Surrogate-model predictions

ML-estimated HSE06 gives the Ba-on-Ga substitution immediately neighbouring Zr on the Ga sublattice in monoclinic Ga2O3 (remark: shallow levels aren't counted) a location of ε(+1/0) above the valence band edge of 0.94 eV.
surrogate HSE06 gives Sc on Ce's site next to Si on Ce's site in fluorite CeO2 (remark: shallow levels aren't counted) a ε(+2/+1) above the valence band maximum of 0.76 eV.
estimated HSE06 predicts that Re occupying one Al site and the O vacancy side by side in θ-Al2O3 (remark: shallow levels aren't counted) has a ε(+2/+1) referenced to the valence band edge of 2.44 eV.
ML-HSE06 gives one C atom in an interstitial position adjacent to the B-on-Hf substitution in monoclinic HfO2 (P21/c) (remark: shallow levels aren't counted) a ε(-3/-4) above the valence band maximum of 5.54 eV.
ML-estimated HSE06 gives a nearest-neighbor pair of Sn at a Si site and Mg at a Si site in β-Si3N4 (remark: shallow levels aren't counted) a ε(-2/-4) above the valence band maximum of 4.94 eV.
ML-HSE06 gives the 1NN complex of the Ru-on-Si substitution with Ge at a site normally held by Si in 3C-SiC (remark: shallow levels aren't counted) a thermodynamic charge transition level (+1/0) from the valence band of 1.58 eV.
ML-predicted HSE06 gives Si on the Hf sublattice in the first coordination shell of substitutional Fe on the Zr site in Hf0.5Zr0.5O2 in hafnia's polar orthorhombic form, with Hf and Zr in alternate (001) planes (remark: shallow levels aren't counted) a transition level above valence band (0/-1) of 1.27 eV.
estimated HSE06 predicts that an aluminum atom occupying a zirconium site paired with a Se_O substitution in baddeleyite (ZrO2) (remark: shallow levels aren't counted) has a location of ε(+1/-1) above the valence band edge of 2.08 eV.
surrogate HSE06 gives a complex of C at an interstitial site and the C_Ga substitutional defect at nearest-neighbour separation in wurtzite GaN (remark: shallow levels aren't counted) an energy of the +3/+2 transition above the valence band top of 1.04 eV.
ML-HSE06 gives a complex of Ca replacing a Zn atom and Nb in place of one Zn atom in wurtzite ZnO (P63mc) (remark: shallow levels aren't counted) a transition level above valence band (+2/+1) of 2.04 eV.
ML-predicted HSE06 predicts that the nearest-neighbour pair of the H_i defect and a single Fe interstitial in CuAu-I ordered InGaAs2 (an ordered alloy) (remark: shallow levels aren't counted) has a location of ε(+2/+1) above the valence band edge of 0.12 eV.
ML-predicted HSE06 gives Mg substituting for Zn beside substitutional Ag on the Zn sublattice in zinc-blende ZnS (remark: shallow levels aren't counted) a ε(+1/0) − E_V of 0 eV.